Machine-learning estimates, not calculations

Within ML-HSE06, Mn on Hf's site next to a vacancy of O in monoclinic HfO2 [P21/c] is found to have a binding energy (positive if they attract) (between neutral defects) of 4.77 eV.